Estimates for ideal, clean interfaces

{"formula": "SrZn₂As₂(0001) [P-3m1] deposited on Cu₂O(111) [Pn-3m]", "xc": "ML-predicted r²SCAN+rVV10", "work of separation per unit area [J/m2]": 1.2}
{"formula": "TiRu(110) [Pm-3m] deposited on WTe₂(001) [Pmn2₁]", "xc": "ML-predicted r²SCAN+rVV10", "work of separation per unit area [J/m2]": 1.79}
{"formula": "ZrMo₂(110) [Fd-3m] deposited on Rb₂S₃(100) [Cmc2₁]", "xc": "ML-predicted r²SCAN+rVV10", "remark": "this method failed a lab check: work of separation", "work of separation per unit area [J/m2]": 3.52}
{"formula": "interface between TiAl(101) and SnO2-terminated BaSnO₃(001)", "xc": "ML-predicted r²SCAN+rVV10", "remark": "this method failed a lab check: a work of adhesion's change between two substrates", "interface separation energy [J/m2]": 3.13}
{"formula": "P-3m1 NiTe2(0001) on C2/m Zn2V2O7(110)", "xc": "ML-predicted r²SCAN+rVV10", "remark": "this method failed a lab check: work of separation", "work of separation per unit area [J/m2]": 0.36}
{"formula": "YB₂(10-11) [P6/mmm] deposited on AlF₃(0001) [R-3c]", "xc": "ML-predicted r²SCAN+rVV10", "remark": "this method failed a lab check: work of separation", "work of separation per unit area [J/m2]": 1.33}
{"formula": "CdSe(10-10) [P6₃mc] deposited on BaMg₂Bi₂(0001) [P-3m1]", "xc": "ML-predicted r²SCAN+rVV10", "work of separation per unit area [J/m2]": 0.71}
{"formula": "Hf₅Al₃N(10-11) [P6₃/mcm] deposited on RbO(001) [Immm]", "xc": "ML-predicted r²SCAN+rVV10", "remark": "this method failed a lab check: work of separation", "work of separation per unit area [J/m2]": 0.3}